Neural-network predictions for materials that may not exist (not calculations).

Within ML-r²SCAN, InMg3 (space group P63/mmc, #194) is found to have a G of 17 GPa.
Within ML-r²SCAN, Ge16Hf9V3Zr8 (space group P42/nmc, #137) is found to have a formation energy of -0.8 eV/atom.
Within ML-r²SCAN+rVV10, amorphous Ba67Zr14Al12Si7 oxide (remark: a learned potential made the glass) is found to have an E of 50 GPa.
Within ML-r²SCAN, Fe4Ge6Ni2Y3 (space group I4/mmm, #139) is found to have a predicted electronic band gap of 0.0 eV.
Tc(10-11) on a hexagonal GaN(11-20) substrate, lattice match 4 was studied in ML-r²SCAN+rVV10 with HSE06 band edges (remark: this method failed a lab check), where its n-SBH equals 1.0 eV.
The neutral Y vacancy in OPY3 (space group Pm-3m, #221) (Y-rich) was studied in ML-r²SCAN, where its E_form equals -0.4 eV.
Within ML-r²SCAN+rVV10, the (1 0 1) facet of AlLiS5Zn3 (space group P1, #1) is found to have a surface energy of 0.7 J/m².
The (0 0 1) facet of AsO3Rb (space group P212121, #19) (from the bulk band edges) was studied in ML-r²SCAN, where its ionization energy equals 6.7 eV.